* CdMg2S3(110) (Cmc2_1, no. 36), from the bulk band edges: ML-r2SCAN meta-GGA valence band maximum below the vacuum level 6.75 eV
* ordered In0.5Al0.5Sb(102) (I-42d, no. 122), from the bulk band edges: ML-r2SCAN meta-GGA valence band maximum below the vacuum level 4.88 eV
* TiFe2O5(001) (Pnma, no. 62), from the bulk band edges: ML-HSE06 hybrid DFT valence band maximum below the vacuum level 7.73 eV
* MnZnLu2O6(110) (C2/m, no. 12), from the bulk band edges: ML-HSE06 hybrid DFT valence band maximum below the vacuum level 6.11 eV
* SnLi2Te2S(110) (Cmc2_1, no. 36), from the bulk band edges: ML-r2SCAN+rVV10 valence band maximum below the vacuum level 5.72 eV
* ZnCsI3(301) (I4/mmm, no. 139), from the bulk band edges: ML-r2SCAN+rVV10 valence band maximum below the vacuum level 6.16 eV
* AuYBaSe3(101) (P2_1/m, no. 11), from the bulk band edges: ML-HSE06 hybrid DFT valence band maximum below the vacuum level 5.21 eV
* AsPSe4(01-1) (P-1, no. 2), from the bulk band edges: ML-r2SCAN+rVV10 valence band maximum below the vacuum level 5.73 eV